Estimated by a model fitted to DFT

Within ML-predicted r2SCAN+rVV10, RbCl(110)/NaLuS2(10-14) is found to have a work of separation of 0.41 J/m².
Sr(111) on HfSi(111) (FeB structure) was studied in ML-predicted r2SCAN+rVV10 (remark: this method has passed no lab check, and failed one on pairs that react), where its work of separation equals 1.62 J/m².
MgAu(110)/FePd(001) was studied in ML-predicted r2SCAN+rVV10, where its work of separation equals 2.96 J/m².
TiIr3(110)/CeO2(111) was studied in ML-predicted r2SCAN+rVV10 (remark: this method failed a lab check: work of separation), where its work of separation equals 2.16 J/m².